Neither calculated nor measured, every value below is a machine-learned model's estimate of what the named method would find. Some random noise has been added.

If you need the pair binding energy for Si (Fd-3m) with substitutional Ba sitting right next to In substituting for Si (remark: all defects neutral), surrogate HSE06 gives 1.1 eV.
Evaluating the neutral binding energy (referenced to the two isolated neutral defects, positive if pairing is favoured) for SiGe, ordered as zinc blende (the real alloy is random) containing a single O atom replacing Ge and F occupying one Ge site as nearest neighbours with surrogate HSE06 gives 1.0 eV.
The surrogate HSE06 neutral binding energy (referenced to the two isolated neutral defects, positive if pairing is favoured) for Si (Fd-3m) with the Hf_i defect sitting right next to one Co atom in place of a host Si atom is 2.16 eV.
Question: For the first-neighbour pair formed by the Mg_Si substitutional defect and a single vanadium atom replacing Si in Si (Fd-3m), what is the binding energy (drop in energy from two distant neutral defects to one neutral pair) in surrogate HSE06? Answer: about 2.3 eV.
At the surrogate HSE06 level, the neutral-pair binding energy for a defect pair in silicon with Ta at an interstitial site next to one Hf atom in an interstitial position is about 1.5 eV.
The surrogate HSE06 capture energy (drop in energy on adding one neutral interstitial to the neutral cluster) for an extra O atom between lattice sites trapped by a cluster of four Sb substituted next to a vacancy in Si is 0.94 eV.
What does surrogate HSE06 give for the interstitial binding energy (relative to the existing neutral cluster and a distant neutral interstitial, positive if bound) of an interstitial Zn atom attached to a cluster of two Al substituted next to a vacancy in germanium? 3.4 eV.
The table lists the surrogate HSE06 pair binding strength (energy by which the neutral pair lies below its separate neutral constituents) for a complex of the Ta interstitial and Al occupying one Ge site at nearest-neighbour separation in SiGe (F-43m) as 1.4 eV.
With surrogate HSE06, the association energy (energy released on pairing, with all species neutral) for the first-neighbour pair formed by one Co atom in place of a host Si atom and As occupying one Ge site in SiGe is 1.4 eV.
Here the binding energy of the added interstitial for a single Co interstitial trapped by a monovacancy with one Mg substituted in its first shell in germanium (remark: all defects neutral) is given by surrogate HSE06 as 2.0 eV.
If surrogate HSE06 is used for the nearest-neighbour pair of substitutional Ag on the Ge site and a single Bi atom replacing Si in SiGe (remark: all defects neutral), the resulting defect-pair binding energy is 1.36 eV.
Result for the nearest-neighbour pair of the Al_Ge substitutional defect and one Fe atom in place of a host Ge atom in Ge (Fd-3m), surrogate HSE06 level, neutral-pair binding energy (positive when the pair is more stable than its separate neutral parts): -0.2 eV.
The table lists the surrogate HSE06 defect-pair binding energy for the first-neighbour pair formed by the Mn interstitial and an extra Cl atom between lattice sites in Si (remark: all defects neutral) as 0.4 eV.
According to surrogate HSE06, the complex binding energy (sum of the two neutral formation energies minus that of the neutral pair) for the nearest-neighbour pair of a single O atom replacing Ge and Cl at an interstitial site in germanium equals about 2.7 eV.
What does surrogate HSE06 give for the pairwise binding energy of substitutional F on the Ge site and the Hf_Si substitutional defect in adjacent positions in the SiGe, ordered as zinc blende (the real alloy is random) lattice (remark: all defects neutral)? 3.34 eV.
This section concerns In at a site normally held by Ge and Re on the Ge sublattice in adjacent positions in the SiGe (F-43m) lattice, whose binding energy (neutral pair relative to its separate neutral parts, positive if bound) in surrogate HSE06 is 0.1 eV.
Turning to a pair of adjacent defects in Ge comprising an interstitial N atom and the Hf_i defect, the surrogate HSE06 binding energy (drop in energy from two distant neutral defects to one neutral pair) amounts to 2.7 eV.
